Predictions of a model fitted to DFT for known or invented materials

We ran ML-r2SCAN+rVV10 on W(110) deposited on B-terminated W2B(001) (CuAl2 structure) (remark: this method failed a lab check) and found that its work of separation is 5.68 J/m^2.

When Na(110) deposited on HfC(110) (rock salt structure) is calculated with ML-r2SCAN+rVV10 (remark: this method failed a lab check), the work of separation is 1.76 J/m^2.

When CuPd(110) deposited on LaPO4(010) (monazite structure) is calculated with ML-r2SCAN+rVV10 (remark: this method failed a lab check), the work of separation is 0.69 J/m^2.

When Ir(111) deposited on PbWO4(001) (scheelite structure) is calculated with ML-r2SCAN+rVV10 (remark: this method failed a lab check), the work of separation is 0.87 J/m^2.

When NiAl(110) deposited on Nb2O5(110) (B-type pentoxide structure) is calculated with ML-r2SCAN+rVV10 (remark: this method failed a lab check), the work of separation is 1.03 J/m^2.

We ran ML-r2SCAN+rVV10 on Sr(111) deposited on Li3PO4(110) (lithiophosphate structure) (remark: this method failed a lab check) and found that its work of separation is 0.44 J/m^2.

We ran ML-r2SCAN+rVV10 on Bi(0001) deposited on ZrSiO4(101) (zircon structure) (remark: this method failed a lab check) and found that its work of separation is 0.45 J/m^2.

When Ru(0001) on Hf-ended HfB2(0001) (aluminium diboride structure) is calculated with ML-r2SCAN+rVV10 (remark: this method failed a lab check), the work of separation is 5.71 J/m^2.

When Sb(0001) deposited on MgO(110) (rock salt structure) is calculated with ML-r2SCAN+rVV10 (remark: this method failed a lab check), the work of separation is 0.56 J/m^2.

When Na(110) on C(110) (diamond structure) is calculated with ML-r2SCAN+rVV10 (remark: this method failed a lab check), the work of separation is 1.76 J/m^2.

We ran ML-r2SCAN+rVV10 on Al(001) deposited on Cu2O(111) (cuprite structure) (remark: this method failed a lab check) and found that its work of separation is 2.37 J/m^2.

We ran ML-r2SCAN+rVV10 on Ni(111) on VB(111) (CrB structure) (remark: this method failed a lab check) and found that its work of separation is 4.89 J/m^2.

We ran ML-r2SCAN+rVV10 on Pt3Sn(111) deposited on PbF2(111) (fluorite structure) (remark: this method failed a lab check) and found that its work of separation is 0.67 J/m^2.

When RuAl(110) deposited on GaN(11−20) (wurtzite structure) is calculated with ML-r2SCAN+rVV10 (remark: this method failed a lab check), the work of separation is 2.30 J/m^2.

We ran ML-r2SCAN+rVV10 on Rh(111) deposited on Al-terminated Ta2AlC(0001) (211 MAX structure) (remark: this method failed a lab check) and found that its work of separation is 5.17 J/m^2.

We ran ML-r2SCAN+rVV10 on Ni(111) deposited on Mo2C(111) (ζ-Fe2N structure) (remark: this method failed a lab check) and found that its work of separation is 3.81 J/m^2.

We ran ML-r2SCAN+rVV10 on CuPd(110) deposited on SiC(110) (zinc blende structure) (remark: this method failed a lab check) and found that its work of separation is 3.21 J/m^2.

We ran ML-r2SCAN+rVV10 on Ta(110) on Ca-ended CaZrO3(010) (orthorhombic perovskite structure) (remark: this method failed a lab check) and found that its work of separation is 1.62 J/m^2.

When W(110) deposited on C(0001) (graphite structure) is calculated with ML-r2SCAN+rVV10 (remark: this method failed a lab check), the work of separation is 0.83 J/m^2.

We ran ML-r2SCAN+rVV10 on Sb(0001) deposited on Ca-terminated CaTiO3(010) (orthorhombic perovskite structure) (remark: this method failed a lab check) and found that its work of separation is 0.36 J/m^2.

When Ag(001) deposited on ZnWO4(010) (wolframite structure) is calculated with ML-r2SCAN+rVV10 (remark: this method failed a lab check), the work of separation is 0.68 J/m^2.

We ran ML-r2SCAN+rVV10 on Au(001) deposited on Hf-terminated HfB2(0001) (aluminium diboride structure) (remark: this method failed a lab check) and found that its work of separation is 4.45 J/m^2.

We ran ML-r2SCAN+rVV10 on Pb(111) deposited on MoO2(100) (tugarinovite structure) (remark: this method failed a lab check) and found that its work of separation is 0.71 J/m^2.

When Ni(111) on Al-ended Ti2AlN(0001) (211 MAX structure) is calculated with ML-r2SCAN+rVV10 (remark: this method failed a lab check), the work of separation is 4.35 J/m^2.